Surrogate-model predictions (not first-principles results).

We ran ML-DFT-r2SCAN on the (0001) surface of CaFe3 (R-3m) and found that its r²SCAN adsorption energy of H is -0.64 eV.
When the (021) surface of In3SbTe3 (Cm) is calculated with ML-DFT-r2SCAN, the surface energy is 0.34 J m-2.